non-crystalline Ta$_{15.1}$Zr$_{12.3}$Sc$_{4.1}$O$_{68.5}$
functional: ML-r2SCAN with HSE06's shift
remark: a learned potential made the glass; this method failed a lab check
predicted Tauc gap: 4.82 eV

non-crystalline tungsten-lanthanum-tellurium (39 at.% W, 33 at.% La and 28 at.% Te)
functional: ML-r2SCAN with HSE06's shift
remark: a learned potential made the glass; this method failed a lab check
predicted Tauc gap: 2.22 eV

amorphous Nb86Y14 oxide
functional: ML-r2SCAN with HSE06's shift
remark: a learned potential made the glass; this method failed a lab check
predicted Tauc gap: 4.23 eV

non-crystalline Ta$_{17.4}$P$_{9}$Zn$_{2.4}$Sc$_{1.2}$O$_{70.1}$
functional: ML-r2SCAN with HSE06's shift
remark: a learned potential made the glass; this method failed a lab check
predicted Tauc gap: 4.85 eV

non-crystalline Al$_{28.6}$W$_{7.1}$O$_{64.3}$
functional: ML-r2SCAN with HSE06's shift
remark: a learned potential made the glass; this method failed a lab check
predicted Tauc gap: 4.33 eV

amorphous tin-indium (92 at.% Sn and 8 at.% In)
functional: ML-r2SCAN with HSE06's shift
remark: a learned potential made the glass; this method failed a lab check
predicted Tauc gap: 0.43 eV

non-crystalline Al$_{29.9}$Si$_{8.4}$O$_{61.7}$
functional: ML-r2SCAN with HSE06's shift
remark: a learned potential made the glass; this method failed a lab check
predicted Tauc gap: 5.84 eV

non-crystalline Ta$_{19.8}$Ge$_{10.2}$O$_{70}$
functional: ML-r2SCAN with HSE06's shift
remark: a learned potential made the glass; this method failed a lab check
predicted Tauc gap: 4.90 eV